Machine-learning estimates, not calculations

{"compound": "Si-I", "system": "Ni(i)–Na(Si) complex", "method": "surrogate HSE", "remark": "shallow levels aren't counted", "donor level (+/0) below E_c [eV]": 0.87}